Machine-learning estimates, not calculations

formula	symmetry	case	theory	remark	result
HfO2	Pca21	Fe at an interstitial site in the first coordination shell of the I_O substitutional defect	estimated HSE06	shallow levels aren't counted	energy of the +5/+4 transition above the valence band top 0.82 eV
hafnon, HfSiO4	-	W_Hf substitution beside a tin atom occupying a hafnium site	ML-estimated HSE06	shallow levels aren't counted	location of ε(-3/-4) above the valence band edge 6.77 eV
rutile GeO2	P42/mnm	In substituting for Ge paired with the N-on-O substitution at nearest-neighbour distance	ML-HSE06	shallow levels aren't counted	transition level above valence band (+2/-1) 0.97 eV
silicon	-	Fe_i defect directly beside Ag occupying one Si site	ML-predicted HSE06	shallow levels aren't counted	energy of the +1/0 transition above the valence band top 0.53 eV
bulk 2H-MoS2	-	substitutional Ti on the Mo sublattice paired with an O_i interstitial	ML-estimated HSE06	shallow levels aren't counted	transition level above valence band (0/-1) 0.34 eV
Si2N2O	Cmc21	1NN complex of substitutional P on the Si site with the Ga_N substitutional defect	ML-predicted HSE06	shallow levels aren't counted	transition level above valence band (-1/-3) 5.84 eV
4H-SiC	-	nearest-neighbor pair of substitutional Pd on the C sublattice and a Ga atom occupying a Si site	ML-estimated HSE06	shallow levels aren't counted	E(-1/-2) − E_VBM 2.59 eV
zinc-blende ZnTe	-	interstitial H adjacent to one Se atom in place of a host Te atom	ML-predicted HSE06	shallow levels aren't counted	+1/-1 thermodynamic level (from VBM) 1.17 eV
bixbyite Sc2O3	-	Al_Sc-V_O complex	ML-estimated HSE06	shallow levels aren't counted	location of ε(+2/+1) above the valence band edge 3.82 eV
α-GaN	-	single C atom replacing Ga immediately neighbouring an interstitial Fe atom	ML-predicted HSE06	shallow levels aren't counted	thermodynamic +2/+1 level above the valence band 2.02 eV
2H-WS2	P63/mmc	Se on S's site next to Sn on W's site	ML-predicted HSE06	shallow levels aren't counted	location of ε(0/-1) above the valence band edge 0.21 eV
monoclinic Ga2O3	-	La_Ga-Li_i complex	ML-HSE06	shallow levels aren't counted	position of the +2/+1 level above the VBM 0.34 eV
α-quartz SiO2	-	nearest-neighbor pair of interstitial O and a B_Si substitution	ML-predicted HSE06	shallow levels aren't counted	-1/-3 charge-state transition energy above the VBM 5.49 eV
alpha-BeO	-	Na atom at an interstitial site next to a Ni interstitial	ML-HSE06	shallow levels aren't counted	ε(+1/0) referenced to the valence band edge 7.39 eV
zinc-blende GaP	-	1NN complex of Cl occupying one P site with Y occupying one Ga site	estimated HSE06	shallow levels aren't counted	transition level above valence band (+2/+1) 1.39 eV
HfZrO4	Pc	one C atom in an interstitial position immediately neighbouring the W_Hf substitutional defect, an ordered alloy	ML-estimated HSE06	shallow levels aren't counted	transition level for -5/-6 relative to the VBM 5.46 eV